## Cu2CdI4 (space group P-42m, #111)
ML-r2SCAN+rVV10 results
conduction-band effective mass: 0.247 m0

## Cs3Er2I9 (space group R-3c, #167)
ML-r2SCAN+rVV10 results
conduction-band effective mass: 2.06 m0

## Ba3Tm2ZrSnO10 (space group P21/c, #14)
ML-r²SCAN results
conduction-band effective mass: 0.58 m0

## BaTeO3 (space group P21)
ML-r²SCAN results
conduction-band effective mass: 2.17 m0

## C13H12ClTaO3Se (space group P-1, #2)
ML-r2SCAN+rVV10 results
conduction-band effective mass: 8.2 m0

## RbLiHfS3 (space group Cmcm, #63)
ML-r²SCAN results
conduction-band effective mass: 0.65 m0

## HfCr3Ag4Se4S12 (space group P21/m, #11)
ML-r²SCAN results
conduction-band effective mass: 1.72 m0

## ordered SrAgP0.5As0.5 (space group P-6m2, #187)
ML-r2SCAN+rVV10 results
conduction-band effective mass: 0.187 m0